Estimates, from a fitted model

For each compound: ML-estimated high-frequency dielectric constant; ML-estimated static permittivity
SrCd3Ti4O12: 5.5 170
Si$_3$Ru$_4$O$_{12}$: 6.4 10
Zn$_7$BiS$_{12}$ (zinc bismuth sulfide): 6.5 14
LiNbGeSe$_5$: 8.1 14
Ba$_{0.7}$Ca$_{0.3}$O (barium calcium oxide): 3.74 37
GaSiSe3: 7.7 12
SrInGaO$_4$ (strontium indium gallium oxide): 3.52 12
Tl$_{0.98}$Cu$_{0.02}$InSe$_2$ (thallium copper indium selenide): 8.5 25
Ba$_3$Tl$_2$O$_6$ (barium thallium oxide): 4.68 23
LaGdSe3: 8.3 21
K$_{0.75}$Na$_{0.25}$F (potassium sodium fluoride): 1.85 5.7
Pr$_4$AsClO$_8$ (#31): 3.70 14
LaMnNbP$_2$O$_6$: 4.86 18
Nb$_{1.07}$O$_{0.6}$S$_{1.4}$: 15.4 21
Rb$_4$AlF$_7$ (rubidium aluminum fluoride): 1.95 6.4
rubidium copper trifluoride: 2.64 7.0
Ba2Mg2Ce12O22: 4.20 24
Al6CdIn3SiP11: 8.2 11
K$_3$GaP$_2$O$_8$: 2.45 7.2
Sb0.92Bi0.08I3 (R-3): 7.5 12
Ge$_2$Sb$_2$Te$_{3.8}$S$_{0.2}$Se: 31.8 110
Sr2MgAs2 (Cmc21): 7.1 14
AlInO$_3$ (aluminum indium oxide): 3.55 11
NaGaS$_2$ (sodium gallium sulfide): 4.25 9